Compound & Symmetry & System & Method & Remark & Result \\
\hline
YRuGa2 & Pnma & - & ML-r2SCAN & - & ratio of absorption cross-section to particle volume for a small sphere suspended in water at wavelengths of 700 to 1350 nm 4.14 μm²/μm³ \\
Au4CoPd6As6 & Im-3m & - & ML-r2SCAN & - & energy of cohesion 3.68 eV per atom \\
barium lanthanum indate (BaLaInO4) & P21/c & - & ML-r2SCAN & - & predicted direct-gap volume deformation potential a_V -6.06 eV \\
Nb3As & P42/n & - & ML-r2SCAN & - & single-crystal elastic constant C66 85.2 GPa \\
Sc21TiP18S7 & P4/m & - & ML-r2SCAN & - & ρ_0λ product 45.4 ×10⁻¹⁶ Ω m² \\
Ge7Si25 & P1 & phosphorus at the germanium position, under the most favorable growth conditions for the defect & ML-r2SCAN with HSE06 band edges & further charges may be stable & formation energy (charge 0, Fermi level at VBM) 0.86 eV \\
SrMg2Zn2 & C2/m & - & ML-r2SCAN & - & negative ratio of transverse to axial strain 0.294 \\
CaPtS3 & Pnma & - & ML-r2SCAN & - & predicted E_gap with SO coupling 0.86 eV \\